Estimates for ideal, clean interfaces

Formula  Method  Work of separation [J/m²]
R-3m Ba3Nb2O8(01-12) on Fm-3m LiH(100)  ML-predicted r2SCAN+rVV10  0.4
TiSi2 (001) [Fddd]/hexagonal La (0001) interface  ML-predicted r2SCAN+rVV10  2.7